Machine-learning estimates, not calculations

Formula  Symmetry  Case  Method  Result
monoclinic HfO2  -  Cr atom at an interstitial site beside Se substituting for O  ML-predicted HSE06  E_B (neutral) 0.59 eV
4H-SiC  P63mc  N at an interstitial site immediately neighbouring the F_i defect  estimated HSE06  binding energy (positive if they attract) (F_i(-1) + N_i(-1) → F_i–N_i(-2)) 0.45 eV
wurtzite GaN  -  As at a site normally held by N next to one Zr atom in place of a host Ga atom  ML-predicted HSE06  energy lowering upon pairing, As_N(0) + Zr_Ga(+1) → As_N–Zr_Ga(+1) -0.14 eV